Machine-learning estimates (not calculations):

[ML-DFT-r2SCAN] Co5Al4Si in P4/mmm: Drude plasma energy ħΩ_p = 4.18 eV
[ML-DFT-r2SCAN] orthorhombic CaZr5Pd6 in Immm: Drude plasma energy ħΩ_p = 3.53 eV
[an ML model of the bands' velocities (r2SCAN, with PBEsol's spin-orbit correction)] Ca4GaFeTe6Au4 in I-42m: Drude plasma frequency calculated with r2SCAN = 1.46 eV
[ML-DFT-r2SCAN] orthorhombic Zr2Rh3Si4 in Cmce: Drude plasma energy ħΩ_p = 2.81 eV
[ML-DFT-r2SCAN] orthorhombic CuAu2Al2 in Cmc21: Drude plasma energy ħΩ_p = 5.40 eV
[ML-DFT-r2SCAN] orthorhombic Ni3Mg2Si4 in Imm2: Drude plasma frequency calculated with r2SCAN = 4.87 eV
[ML-DFT-r2SCAN] cubic Sc5Ni4As8AuS4 in F-43m: Drude plasma energy ħΩ_p = 2.47 eV
[ML-DFT-r2SCAN] rhombohedral Sc2Zn3Ni18Sn5 in R-3m: Drude plasma energy ħΩ_p = 2.61 eV
[ML-DFT-r2SCAN] tetragonal Y5Pt2Au in I4/mcm: Drude plasma energy ħΩ_p = 2.20 eV
[ML-r2SCAN+rVV10, from the Fermi surface] AuZr3S6 in P-3m1: average unscreened plasma frequency = 2.58 eV
[ML-DFT-r2SCAN] hexagonal Al6In10Fe3Sn3Te6 in P-62m: Drude plasma energy ħΩ_p = 1.80 eV
[ML-DFT-r2SCAN] Pt7Ga2Sn in I4/mmm: Drude plasma energy ħΩ_p = 3.93 eV